| formula | functional | remark | result |
|---|---|---|---|
| InP0.0625Sb0.9375/In0.4375Al0.4375Ga0.125Sb on GaSb(001) | ML-HSE06+SOC | this method failed a lab check | barrier height for electrons going from InP0.0625Sb0.9375 to In0.4375Al0.4375Ga0.125Sb 0.6 eV |
| a-Y0.7Tm0.3O1.5/4H-SiC stack | ML-r2SCAN with hybrid band edges | a learned potential made the glass; this method failed a lab check; 4f levels left out | barrier height for electrons going from 4H-SiC to Y0.7Tm0.3O1.5 -0.1 eV |